About these data: all values are estimated by a machine-learned model of the named method and are neither calculated nor measured. Some random noise has been added.

For the pair binding energy (neutral pair from neutral constituents, energy released on pairing) for the ruthenium-chlorine pair (Ru_{Si}–Cl_{i}) in elemental silicon-I, the estimated hybrid DFT (HSE06) value is 0.5 eV.
When a pair made of a F dopant on a Si site and a Mg dopant on a Si site in zinc blende Si0.5Ge0.5 (F-43m, #216, ordered alloy structure) is treated with estimated hybrid DFT (HSE06), the pair binding energy for neutral defects (positive means attraction) is about 1.4 eV.
Note on a defect pair of a substitutional Nb dopant and a substitutional Pd dopant in Ge: pairing energy (positive if bound) for neutral pair from neutral constituents with estimated hybrid DFT (HSE06) is 1.5 eV.
For a system consisting of a single vanadium interstitial trapped by a vacancy whose nearest neighbours include four Sn in diamond cubic Si (Fd-3m), the estimated hybrid DFT (HSE06) interstitial detachment energy (cost of moving the added interstitial far from the cluster, all species neutral) is 1.69 eV.
Based on estimated hybrid DFT (HSE06), the stepwise interstitial binding energy for a single Hf interstitial attached to a cluster of two Be substituted next to a vacancy in germanium (remark: all defects neutral) is estimated at 3.0 eV.
